{"formula": "Tl2GeO3", "sg": "Cmc21", "case": "(010) surface", "xc": "ML-DFT-r2SCAN", "IP [eV]": 5.14}
{"formula": "K2LiAlF6(10-2) surface", "sg": "P21/c, #14", "xc": "ML-r2SCAN+rVV10", "IP [eV]": 7.37}
{"formula": "Ga24HfSn5O48(101) surface", "sg": "P2/m, #10", "xc": "ML-DFT-r2SCAN", "IP [eV]": 7.97}
{"formula": "RbGd(CO3)2(110) surface", "sg": "Pmc21, #26", "xc": "ML-DFT-r2SCAN", "IP [eV]": 5.33}
{"formula": "BiInSe(121) surface", "sg": "Pnma, #62", "xc": "ML-r2SCAN+rVV10", "IP [eV]": 5.23}
{"formula": "Mo3O8(OH)2(011) surface", "sg": "P-1, #2", "xc": "ML-DFT-r2SCAN", "IP [eV]": 8.49}
{"formula": "LaSF(010) surface", "sg": "Cmcm, #63", "xc": "ML-DFT-r2SCAN", "IP [eV]": 6.07}
{"formula": "Ni31FeO32(100) surface", "sg": "Pm-3m, #221", "xc": "ML-r2SCAN+U+rVV10", "IP [eV]": 4.49}
{"formula": "Rb2CdO2(11-1) surface", "sg": "C2/c, #15", "xc": "ML-DFT-r2SCAN", "IP [eV]": 2.79}
{"formula": "Ba2PbO3(-112) surface", "sg": "P-1, #2", "xc": "ML-DFT-r2SCAN", "IP [eV]": 3.71}
{"formula": "InBiS3", "sg": "Pnma", "case": "(001) surface", "xc": "ML-r2SCAN+rVV10", "IP [eV]": 6.26}
{"formula": "Hg3BeTe4(100) surface", "sg": "P-43m, #215", "xc": "ML-DFT-r2SCAN", "IP [eV]": 5.14}